ML-r2SCAN shifted to the HSE06 gap predicts that TiBaAgSe3 (space group P21/m, no. 11) has a long-wavelength birefringence of 0.3. ML-r2SCAN+rVV10 shifted to the HSE06 gap gives CaBaGeCN4 (space group Cc, no. 9) a long-wavelength birefringence of 0.19. ML-r2SCAN+rVV10 shifted to the HSE06 gap gives TlSb3H18 (space group P-3, no. 147) a long-wavelength birefringence of 0.022. ML-r2SCAN+U shifted to the HSE06 gap gives HfBiSbO6 (space group P-31c, no. 163) a long-wavelength birefringence of 0.04. ML-r2SCAN shifted to the HSE06 gap with spin–orbit coupling predicts that MoK3Te4Se4 (space group P3m1, no. 156) has a long-wavelength birefringence of 0.7. ML-r2SCAN+rVV10 shifted to the HSE06 gap predicts that RbGaBr5 (space group C2/c, no. 15) has a long-wavelength birefringence of 0.5. ML-r2SCAN+rVV10 shifted to the HSE06 gap predicts that trigonal caesium bismuth bromide has a long-wavelength birefringence of 0.005. ML-r2SCAN+rVV10 shifted to the HSE06 gap predicts that Ca6O5S (space group C2/m, no. 12) has a long-wavelength birefringence of 0.0016. ML-r2SCAN shifted to the HSE06 gap gives TiYO2N (space group P21, no. 4) a long-wavelength birefringence of 0.21. ML-r2SCAN shifted to the HSE06 gap gives Cu5CoSc3GeS10 (space group Pm, no. 6) a long-wavelength birefringence of 0.13. ML-r2SCAN+U shifted to the HSE06 gap gives Magnéli phase tetratitanium heptaoxide a long-wavelength birefringence of 0.4. ML-r2SCAN shifted to the HSE06 gap gives AgBi5P4O18 (space group Cm) a long-wavelength birefringence of 0.04. ML-r2SCAN shifted to the HSE06 gap predicts that SnMgY2O6 (space group R-3, no. 148) has a long-wavelength birefringence of 0.07. ML-r2SCAN shifted to the HSE06 gap predicts that Li2PuSe3 (space group Cmmm) has a long-wavelength birefringence of 0.5. ML-r2SCAN shifted to the HSE06 gap predicts that SrCa7Nb16O32 (space group Cm) has a long-wavelength birefringence of 0.4. ML-r2SCAN shifted to the HSE06 gap predicts that YGdO2S (space group P3m1, no. 156) has a long-wavelength birefringence of 0.006. ML-r2SCAN shifted to the HSE06 gap gives Mg8ZnB6O18 (space group R-3, no. 148) a long-wavelength birefringence of 0.03. ML-r2SCAN+U shifted to the HSE06 gap predicts that InAlNaF6 (space group R3m, no. 160) has a long-wavelength birefringence of 0.021. ML-r2SCAN+rVV10 shifted to the HSE06 gap gives CsAlI6 (space group P-1) a long-wavelength birefringence of 0.5. ML-r2SCAN+rVV10 shifted to the HSE06 gap gives InZnAl6Sr2Sb9 (space group Cmc21, no. 36) a long-wavelength birefringence of 0.12. ML-r2SCAN+rVV10 shifted to the HSE06 gap gives TcRb2BrCl5 (space group I4mm, no. 107) a long-wavelength birefringence of 0.04. ML-r2SCAN+rVV10 shifted to the HSE06 gap gives GaPSe2S2 (space group I41/a, no. 88) a long-wavelength birefringence of 0.10. ML-r2SCAN+rVV10 shifted to the HSE06 gap gives NaSi3BO8 (space group P21, no. 4) a long-wavelength birefringence of 0.006. ML-r2SCAN+rVV10 shifted to the HSE06 gap predicts that P10H8MnO6 (space group C2/c, no. 15) has a long-wavelength birefringence of 0.10.